Neural-network predictions for real and hypothetical materials

Calculations on Cd3TeO5 in P21/c with ML-r2SCAN+rVV10 yield a predicted band gap Eg of 1.84 eV.
With ML-r2SCAN+rVV10, we obtain for monoclinic C₈H₉NO₃ in P2₁, #4 a predicted band gap Eg of 3.31 eV.
With ML-DFT (r2SCAN), we obtain for orthorhombic Ti₃CGe in Cmcm, #63 a predicted band gap Eg of 0.00 eV.
Calculations on monoclinic Ba₈AgAu₂ in C2/m, #12 with ML-DFT (r2SCAN) yield a predicted band gap Eg of 0.00 eV.
With ML-optB86b-vdW, we obtain for monoclinic SrLa₃Ni₈As₆ in P2₁/c, #14 a predicted band gap Eg of 0.00 eV.
With ML-r2SCAN+rVV10, we obtain for Cs4CaS3 in I4/mcm a predicted band gap Eg of 2.49 eV.
With ML-DFT (r2SCAN), we obtain for trigonal ScWMoB₆ in P3m1, #156 a predicted band gap Eg of 0.00 eV.
With ML-DFT (r2SCAN), we obtain for rhombohedral Li₃FeCuF₆ in R-3, #148 a predicted band gap Eg of 0.90 eV.
Calculations on rhombohedral MnGe₂S₄ in R-3m, #166 with ML-DFT (r2SCAN) yield a predicted band gap Eg of 0.00 eV.
Calculations on rhombohedral La₂CuNiO₆ in R-3, #148 with ML-DFT (r2SCAN) yield a predicted band gap Eg of 0.00 eV.
Calculations on tetragonal Sr₂ZnBi₅ in I4mm, #107 with ML-r2SCAN+rVV10 yield a predicted band gap Eg of 0.00 eV.
Calculations on La2PbSe in P4/mmm with ML-r2SCAN+rVV10 yield a predicted band gap Eg of 0.00 eV.
With ML-DFT (r2SCAN), we obtain for monoclinic Hf₄Mg₅Rh in C2/m, #12 a predicted band gap Eg of 0.00 eV.
With ML-DFT (r2SCAN), we obtain for trigonal La₆Ru₂PF₆ in P-31m, #162 a predicted band gap Eg of 0.00 eV.
Calculations on monoclinic BaTe₂Pd₃Se₄S₄ in P2₁/m, #11 with ML-DFT (r2SCAN) yield a predicted band gap Eg of 0.97 eV.
With ML-r2SCAN+U, we obtain for monoclinic LaMnF₇ in P2₁/c, #14 a predicted band gap Eg of 3.71 eV.